Machine-learning estimates, not calculations

| Crystal | Functional | Remark | Interfacial work of separation [J m⁻²] |
|---|---|---|---|
| cubic SnF₃(100)/tetragonal Ba₂SnO₄(001) stack | surrogate r2SCAN+rVV10 | - | 0.89 |
| Ta-terminated Ta₂AlC(0001)–Nb(110) interface | surrogate r2SCAN+rVV10 | this method has passed no lab check, and failed one on pairs that react | 5.3 |
| NiAs-type RhTe(101̄0)/orthorhombic CaZrO₃(100) stack | surrogate r2SCAN+rVV10 | this method failed a lab check: work of separation | 0.61 |
| cubic Ge(100)/normal spinel MgIn₂S₄(100) stack | surrogate r2SCAN+rVV10 | - | 1.13 |
| B3 AlSb(110)/tetragonal MgSiAs₂(100) stack | surrogate r2SCAN+rVV10 | - | 1.07 |
| hexagonal Nb₂GaC(0001)/orthorhombic PdGe(011) stack | surrogate r2SCAN+rVV10 | - | 3.55 |
| monoclinic BaBiO₃(010)/B1 MgO(100) stack | surrogate r2SCAN+rVV10 | - | 0.9 |
| tetragonal Nb₄O₅(100)/hexagonal C(0001) stack | surrogate r2SCAN+rVV10 | - | 0.64 |
| hexagonal Ta₄AlC₃(0001)/cubic SrO(100) stack | surrogate r2SCAN+rVV10 | this method failed a lab check: work of separation | 1.04 |
| cubic LuPd(100)/monoclinic LaNbO₄(110) stack | surrogate r2SCAN+rVV10 | this method failed a lab check: work of separation | 1.52 |
| tetragonal Ba₂Nb₅O₉(001)/hexagonal MoC(101̄0) stack | surrogate r2SCAN+rVV10 | - | 3.11 |
| CrB-type TaB(010)/orthorhombic CrB(010) stack | surrogate r2SCAN+rVV10 | - | 5.94 |